Neural-network predictions for possibly hypothetical materials (not calculations):

cubic RbClO$_{4}$ (space group F$\bar{4}$3m) | ML-r2SCAN + spin-orbit coupling | valence spin splitting: 0.02 meV
tetragonal Rb$_{3}$Mg$_{2}$F$_{7}$ (space group I4/mmm) | ML-r2SCAN + spin-orbit coupling | valence spin splitting: 0.00 meV
orthorhombic CsK$_{2}$PdO$_{2}$ (space group Pnnm) | ML-r2SCAN + spin-orbit coupling | valence spin splitting: 0.00 meV
monoclinic ZnTa(BF$_{4}$)F$_{6}$ (space group P2$_{1}$/c) | ML-r2SCAN + spin-orbit coupling | valence spin splitting: 0.00 meV
SrPbTeO6 (space group P312) | ML-r2SCAN + spin-orbit coupling | valence spin splitting: 14.53 meV
triclinic Hg$_{7}$TlS$_{6}$Cl$_{5}$ (space group P$\bar{1}$) | ML-r2SCAN + spin-orbit coupling | valence spin splitting: 0.00 meV
monoclinic AlSnCoS$_{2}$ (space group Cm) | ML-r2SCAN + spin-orbit coupling | valence spin splitting: 15.20 meV
tetragonal LiGa$_{5}$Se$_{8}$ (space group P$\bar{4}$2m) | ML-r2SCAN + spin-orbit coupling | valence spin splitting: 0.05 meV
monoclinic Gd$_{2}$Hf$_{2}$O$_{7}$ (space group C2/m) | ML-r2SCAN + spin-orbit coupling | valence spin splitting: 0.01 meV
rhombohedral Cu$_{2}$CoSbO$_{6}$ (space group R$\bar{3}$) | ML-r2SCAN + spin-orbit coupling | valence spin splitting: 0.00 meV
orthorhombic Sr$_{5}$Sb$_{2}$O$_{10}$ (space group Cmc2$_{1}$) | ML-r2SCAN + spin-orbit coupling | valence spin splitting: 0.05 meV
orthorhombic Cd$_{3}$TeS$_{2}$ (space group Fdd2) | ML-r2SCAN + spin-orbit coupling | valence spin splitting: 0.03 meV
RaSr2MgSn2Te6 (space group P2) | ML-r2SCAN + spin-orbit coupling | valence spin splitting: 58.29 meV
orthorhombic LiSiB$_{6}$ (space group Cmce) | ML-r2SCAN + spin-orbit coupling | valence spin splitting: 0.00 meV
triclinic RbSnSbO$_{4}$ (space group P$\bar{1}$) | ML-r2SCAN + spin-orbit coupling | valence spin splitting: 0.00 meV
monoclinic Rb$_{2}$CeBr$_{2}$Cl$_{4}$ (space group C2/m) | ML-r2SCAN + spin-orbit coupling | valence spin splitting: 0.00 meV
cubic BiZn$_{6}$IO$_{12}$ (space group Pa$\bar{3}$) | ML-r2SCAN + spin-orbit coupling | valence spin splitting: 0.00 meV
triclinic C$_{15}$H$_{18}$F$_{2}$O$_{2}$S (space group P$\bar{1}$) | ML-r2SCAN + spin-orbit coupling | valence spin splitting: 0.00 meV
monoclinic Pb$_{2}$Ta$_{2}$O$_{3}$(SeO$_{3}$)$_{4}$ (space group C2/c) | ML-r2SCAN + spin-orbit coupling | valence spin splitting: 0.00 meV
orthorhombic Ca$_{3}$P$_{2}$ (space group Pnma) | ML-r2SCAN + spin-orbit coupling | valence spin splitting: 0.00 meV
Y2H2S3 (space group C2) | ML-r2SCAN + spin-orbit coupling | valence spin splitting: 0.09 meV
monoclinic BaAg$_{2}$SiSe$_{3}$S (space group Cm) | ML-r2SCAN + spin-orbit coupling | valence spin splitting: 0.03 meV
Al12Zn3Se7O14 (space group P212121) | ML-r2SCAN + spin-orbit coupling | valence spin splitting: 0.03 meV
tetragonal VInTe$_{2}$ (space group I$\bar{4}$2d) | ML-r2SCAN + spin-orbit coupling | valence spin splitting: 18.41 meV
trigonal CaYInCl$_{6}$ (space group P$\bar{3}$1c) | ML-r2SCAN + spin-orbit coupling | valence spin splitting: 0.00 meV
LaWN3 (space group P21/m) | ML-r2SCAN + spin-orbit coupling | valence spin splitting: 0.00 meV
monoclinic AlF$_{2}$ (space group C2/c) | ML-r2SCAN + spin-orbit coupling | valence spin splitting: 0.00 meV
triclinic Sr$_{6}$Bi$_{2}$O$_{11}$ (space group P1) | ML-r2SCAN + spin-orbit coupling | valence spin splitting: 0.22 meV
triclinic C$_{26}$H$_{24}$N$_{6}$O$_{4}$ (space group P$\bar{1}$) | ML-r2SCAN + spin-orbit coupling | valence spin splitting: 0.00 meV
tetragonal HgAl$_{2}$S$_{4}$ (space group P$\bar{4}$2m) | ML-r2SCAN + spin-orbit coupling | valence spin splitting: 0.61 meV
orthorhombic HF (space group Cmc2$_{1}$) | ML-r2SCAN + spin-orbit coupling | valence spin splitting: 0.16 meV
orthorhombic PH$_{3}$Pd$_{3}$C$_{5}$N$_{3}$ (space group Cmm2) | ML-r2SCAN + spin-orbit coupling | valence spin splitting: 0.63 meV